Rough figures, taken from calculations and perturbed at random

Titanium diffusing interstitially in HfO2 (hafnia) [Pca21, no. 29] (polar orthorhombic, +4 charge state) was studied in approximate r2SCAN, where its migration barrier Em in the [0 0 1] direction equals 2.17 eV.

Within approximate HSE06, the N_O–Mg_Al center in theta-aluminum oxide [C2/m, no. 12] (remark: Mg_Al–N_O(+3) has rearranged away from the named sites; the host may rearrange around Mg_Al–N_O(+3)) is found to have a pairing energy (Mg_Al (q = 0) + N_O (q = +3) ⇌ (Mg_Al-N_O) (q = +3), positive = bound) of 1.34 eV.

Sb on Ge's site next to Sn on Ge's site in diamond-cubic Ge [Fd-3m] was studied in approximate HSE06, where its pairing energy (Sb_Ge (q = +1) + Sn_Ge (q = 0) ⇌ (Sb_Ge-Sn_Ge) (q = +1), positive = bound) equals -0.3 eV.

Within approximate HSE06, the V_Si–V_Si center in 4H-silicon carbide (remark: v_Si–v_Si(-2) can rearrange into a lower defect; v_Si can rearrange into a lower defect) is found to have a pairing energy (V_Si (q = -1) + V_Si (q = -1) ⇌ (V_Si-V_Si) (q = -2), positive = bound) of -1.16 eV.

The Ge_La–Al_La center in hexagonal lanthana [P-3m1, no. 164] was studied in approximate HSE06, where its pairing energy (Al_La (q = 0) + Ge_La (q = -3) ⇌ (Al_La-Ge_La) (q = -3), positive = bound) equals 0.49 eV.

Within approximate HSE06, the Mg_Si–C_Si center in beta-silicon nitride [P63/m, no. 176] is found to have a pairing energy (C_Si (q = 0) + Mg_Si (q = -1) ⇌ (C_Si-Mg_Si) (q = -1), positive = bound) of 1.31 eV.

Within approximate HSE06, the F_O–C_O center in monoclinic zirconium dioxide [P21/c, no. 14] (remark: C_O–F_O(+7) may not be converged) is found to have a (+7/+5) thermodynamic transition level above the valence band edge of 2.32 eV.

Ga on Sn's site next to N on O's site in rutile SnO2 [P42/mnm] was studied in approximate HSE06, where its pairing energy (Ga_Sn (q = -1) + N_O (q = 0) ⇌ (Ga_Sn-N_O) (q = -1), positive = bound) equals 0.21 eV.

Within approximate HSE06, the O_i–Si_In center in bixbyite indium(III) oxide [Ia-3, no. 206] is found to have a (+2/+1) thermodynamic transition level above the valence band edge of 0.93 eV.

Ruthenium diffusing interstitially in SrTiO3 (STO) [I4/mcm, no. 140] (tetragonal, +4 charge state, unpaired electrons: 2) was studied in approximate r2SCAN (remark: The search reached its limit of time before it had tried every likely hop, so a lower path is likelier than usual; The test that the top is a first-order saddle didn't settle), where its migration energy (Em) for three-dimensional transport equals 0.63 eV.

Within approximate r2SCAN, tungsten diffusing interstitially in GaN (gallium nitride) [P63mc, no. 186] (wurtzite, +3 charge state, unpaired electrons: 1) is found to have a migration barrier in the (0 0 1) plane of 1.26 eV.

The O_N–C_B center in hexagonal boron nitride was studied in approximate HSE06, where its pairing energy (C_B (q = -1) + O_N (q = -1) ⇌ (C_B-O_N) (q = -2), positive = bound) equals 2.36 eV.